Q: What does ML-r2SCAN+U give for ScFeCaO$_4$ in I4mm?
A: The formation energy is -2.90 eV/atom.

Q: What does ML-r2SCAN+rVV10 give for melt-quenched amorphous Te$_{0.52}$Ge$_{0.41}$Se$_{0.07}$ (remark: a learned potential made the glass)?
A: The formation energy is 0.04 eV/atom.

Task: estimate the ML-r2SCAN+rVV10 with HSE06 band edges result for P2/c InTaO4(110) on F-43m ErAuSn(110) (remark: 4f levels left out).
Answer: valence offset (film less substrate) -4.17 eV

Q: What does ML-r2SCAN+rVV10 with HSE06 band edges give for a chromium interstitial in Ge$_2$P$_2$S$_6$ in Pc (at the defect's most favorable μ limit) (remark: further charges may be stable)?
A: The formation energy with Fermi level in mid gap is 2.27 eV.

Task: estimate the ML-r2SCAN with HSE06 band edges result for fluorine incorporated on the oxygen sublattice in YBTe$_3$O$_{12}$ in C2/c (remark: further charges may be stable).
Answer: transition level above valence band (+1/0) 2.93 eV

Q: What does ML-r2SCAN give for Ni$_6$Ca$_2$As$_5$ in Pmmn?
A: The formation energy is -0.60 eV/atom.

Q: What does ML-r2SCAN give for amorphous Al$_2$O$_3$ with a crystalline Pd metal gate (remark: a learned potential made the glass)?
A: The unrelaxed work of separation is 0.98 J/m².

Task: estimate the ML-HSE06 result for the (110) surface of RuGa3 in P42/mnm (from the bulk band edges).
Answer: ionization potential 4.53 eV

Q: What does ML-r2SCAN+rVV10 give for CuAu(101) on C(110) (diamond structure) (remark: this method failed a lab check)?
A: The work of separation is 2.62 J/m².

Q: What does ML-r2SCAN give for CaSnNbN3 in Cc?
A: The bulk modulus is 62 GPa.

Q: What does ML-r2SCAN give for RhMoTi$_4$ in P2/m?
A: The plasma frequency is 3.28 eV.

Task: estimate the ML-HSE06 result for antisite actinium on the protactinium sublattice in PaAcSr$_2$O$_6$ in P2$_1$/c (remark: further charges may be stable).
Answer: transition level above valence band (0/-1) 0.69 eV